At the ML-r2SCAN+U and HSE06 level, CaAgCoF₆ (space group C2/c, no. 15) shows an electronic permittivity of 2.71.
At the ML-r2SCAN level, Pr2O2Se (space group I4/mmm) shows an electronic permittivity of 5.59.
According to ML-HSE06, K3Nd(PO4)2 (space group P21/m) has an electronic permittivity of 2.63.
According to ML-r2SCAN, LaTaO4 (space group Imm2) has an electronic permittivity by r2SCAN of 4.76.
At the ML-HSE06 level, Al₉Sn₄Cl₉F₃₄ (space group Pm3̄m, no. 221) shows an electronic permittivity of 2.19.
At the ML-HSE06 level, Nb₃O₇Cl (space group Cm, no. 8) shows an electronic permittivity of 4.64.
According to ML-r2SCAN, K₂TlBi₂F₁₀ (space group P4/m, no. 83) has an electronic permittivity of 2.87.
According to ML-HSE06, Ca₆LuHN₃Cl₅ (space group Pc, no. 7) has an electronic permittivity of 3.80.
According to ML-r2SCAN0, SrCuSF (space group P4/nmm) has an electronic permittivity of 4.42.
At the ML-r2SCAN and r2SCAN+rVV10 level, Cs2LaYSe4 (space group R3m) shows an electronic permittivity of 5.05.
At the ML-HSE06 level, SrMnO₂ (space group Pmmn, no. 59) shows an electronic permittivity of 3.95.
According to ML-r2SCAN, BaAlCdIn3Te8 (space group P-1) has an electronic permittivity by r2SCAN of 7.64.